Surrogate-model predictions

Within surrogate r²SCAN+rVV10, the Sb2Te(0001)/PtCoO2(0001) interface is found to have a work of separation of 3.06 J/m².